Estimated by a model fitted to DFT

Calculations on cubic yttrium monoselenide (100)/hexagonal LaZn5(10-10) with ML-r2SCAN+rVV10 yield a work of separation of 1.46 J/m2.
With ML-r2SCAN+rVV10, we obtain for C15 MgCu2(100)/hexagonal carbon(0001) a work of separation of 0.56 J/m2.